Compound; Method; Remark; Result
amorphous Sr0.59Si0.41O1.41; ML-DFT-r2SCAN; a learned potential made the glass; per-atom formation energy -3.18 eV per atom
PdSn3/Si (001) metal-semiconductor junction, with Al segregated at the interface; ML-DFT-r2SCAN; -; interfacial energy σ 0.64 J m-2